ML-r²SCAN gives BiHg$_2$Ca$_2$Na$_2$K$_2$SbAs$_2$ (#31) a formation energy of -0.70 eV/atom.
ML-r2SCAN, without spin-orbit coupling, averaged at 300 K, over all directions predicts that PbBe$_{35}$C$_{36}$N$_{72}$ (#121) has a mean hole mass of 3.10 mₑ.
ML-r²SCAN gives the Sc$_8$Zr$_2$B$_2$Te$_2$C(001) surface (#123) a work function of 3.53 eV.
ML-r2SCAN+rVV10 gives Ta (110) bonded to InTaO$_4$ ($\bar{1}$11) (remark: this method failed a lab check) a work of separation of 2.73 J/m².
ML-r²SCAN predicts that CoInO$_3$ (#98) has a shear modulus of 61 GPa.
ML-r2SCAN with HSE06 band edges gives CoGa$_3$/CdSe (000$\bar{1}$) (remark: this method failed a lab check) an electron barrier of -0.05 eV.
ML-r²SCAN gives a dilute Ag impurity in zirconium (Zr) (#194) a heat of solution from its element of 0.29 eV.
ML-r2SCAN+rVV10 with HSE06 band edges gives monolayer SnS on Cu(100) (remark: this method failed a lab check) an electron barrier of 0.76 eV.
ML-r2SCAN+U predicts that Ra2Cr2Ti4O13 (C2/m) has a bulk modulus of 133 GPa.
ML-r²SCAN gives the thallium iridate pyrochlore(110) surface a surface energy of 1.36 J/m2.
ML-r2SCAN+rVV10 gives B$_6$H$_8$N$_2$O$_6$ (#15) a formation energy of -1.38 eV/atom.
ML-r²SCAN gives YCo3 (R-3m) a shear modulus of 34.5 GPa.
an ML model of the study of adsorption in HSE06 (starting from r2SCAN's structures) predicts that the (120) surface of Ba6Y2Cr4O15 (P2/c) has an adsorption energy of F by HSE06 of -1.85 eV.
ML-r2SCAN+rVV10 gives a stack of two SrHCl monolayers (remark: this method failed a lab check) a work of separation of 0.374 J/m².
ML-HSE06 predicts that K$_2$Sr(SeO$_4$)$_2$·H$_2$O (#11) has an electronic permittivity of 2.42.
ML-r²SCAN gives the (0001) facet of strontium titanate (SrTiO$_3$) (#164) a surface energy of 1.18 J/m2.
ML-r²SCAN gives Ta4Sn4IrPd3 (Amm2) (remark: without LO-TO splitting) a highest zone-center phonon of 235 cm-1.
ML-HSE06 gives melt-quenched amorphous Ge$_{17}$Sb$_9$Te$_{49}$S$_{25}$ (at.%) (remark: a learned potential made the glass) an estimated gap without tail states of 1.59 eV.
ML-r2SCAN with HSE06 band edges predicts that Ba on C's site in Al5C3N (P63mc) (remark: further charges may be stable) has a transition level above valence band (0/-1) of 1.24 eV.
ML-r2SCAN+rVV10 gives Pb (001) bonded to Ta$_2$O$_5$ (100) (remark: this method failed a lab check) a work of separation of 0.39 J/m².
ML-r²SCAN predicts that amorphous Si85Ti11Mo4 oxynitride with 20% N (remark: a learned potential made the glass) has a static dielectric constant of 5.95.
ML-r²SCAN gives the Pd$_{15}$Zn$_4$Y(100) surface (#123) a surface energy of 1.53 J/m2.
ML-r²SCAN gives V$_4$AuSc (#139) a resistivity at 300 K of 75 μΩ cm.
ML-evGW0 predicts that germanium nitride (Ge$_3$N$_4$) (#11) has an estimated band gap of 3.88 eV.